Output of a DFT surrogate (not calculations).

formula, space group, functional, conduction spin splitting [meV]
MoO₄Rb, No. 15, ML-r2SCAN with spin–orbit coupling, 0
Fr3CsAgF5, P21/c, ML-r2SCAN with spin–orbit coupling, 0
C₂₀H₁₉BrN₂O, No. 1, ML-r2SCAN with spin–orbit coupling, 0
Ac₂Bi₂O₇, No. 4, ML-r2SCAN with spin–orbit coupling, 2
Ge₅H₈N₄OS, No. 14, ML-r2SCAN with spin–orbit coupling, 0
AuBrIn₃O₉TlU, No. 11, ML-r2SCAN with spin–orbit coupling, 0
ZnSc2S4, Fd-3m, ML-r2SCAN with spin–orbit coupling, 0
Na3ScSb2Te6, C2/m, ML-r2SCAN with spin–orbit coupling, 0
C₁₆H₁₅BrN₂Se₂, No. 2, ML-r2SCAN with spin–orbit coupling, 0
Be₂Br₆NaTl, No. 31, ML-r2SCAN with spin–orbit coupling, 52
CdO₆SbV, No. 148, ML-r2SCAN with spin–orbit coupling, 0
Ca3ScAs3, Cmce, ML-r2SCAN with spin–orbit coupling, 0
BiNaO₄Ti, No. 13, ML-r2SCAN with spin–orbit coupling, 0
Al₆As₉B₅N₆Zn₆, No. 36, ML-r2SCAN with spin–orbit coupling, 0
C₂FeS₅Si₅, No. 26, ML-r2SCAN with spin–orbit coupling, 0
Mg2Te2O7, Cm, ML-r2SCAN with spin–orbit coupling, 7
H₉K₂LiMg₃, No. 166, ML-r2SCAN with spin–orbit coupling, 0
F₂O₃PRb₃, No. 42, ML-r2SCAN with spin–orbit coupling, 0
AcBr₂H, No. 160, ML-r2SCAN with spin–orbit coupling, 0
Pb₂(CH₂)Cl₂, No. 12, ML-r2SCAN with spin–orbit coupling, 0
C13H15FZr2O2, C2/c, ML-r2SCAN with spin–orbit coupling, 0
Ba2BiScZr2O9, Cmmm, ML-r2SCAN with spin–orbit coupling, 0
Cs₃La₃S₄Se₈Si₃, No. 4, ML-r2SCAN with spin–orbit coupling, 0
plutonium(III) chloride, No. 166, ML-r2SCAN with spin–orbit coupling, 0
Ga₂MoO₁₀Se₂, No. 62, ML-r2SCAN with spin–orbit coupling, 0
FrGeO₂RbS, No. 12, ML-r2SCAN with spin–orbit coupling, 0
BeGaAsTe, R3m, ML-r2SCAN with spin–orbit coupling, 1
Tl2SrAs2O7, C2/m, ML-r2SCAN with spin–orbit coupling, 0
B₁₂H₁₉NO₃, No. 1, ML-r2SCAN with spin–orbit coupling, 0
CaFeNbO₅, No. 15, ML-r2SCAN with spin–orbit coupling, 0
Cl₅KNaSc, No. 15, ML-r2SCAN with spin–orbit coupling, 0
Ca₅Sb₂Sn, No. 62, ML-r2SCAN with spin–orbit coupling, 0